Estimates for ideal, clean interfaces

| compound | theory | work of separation [J/m²] |
|---|---|---|
| MoO₂(100) (P4₂/mnm) grown on ThN(100) (Fm3̄m) | ML-predicted r2SCAN+rVV10 | 2.6 |
| AgCl(100) (Fm3̄m) grown on XeIF₇(001) (I4/m) | ML-predicted r2SCAN+rVV10 | 0.2 |